# Predictions of a model fitted to DFT

When Ni2Cs4SnMg (space group P4/mmm) is calculated with ML-r²SCAN+rVV10, the G is 6 GPa. When Y4ZnBi15SbSe26 (space group P2/m) is calculated with ML-r²SCAN+rVV10, the G is 17 GPa.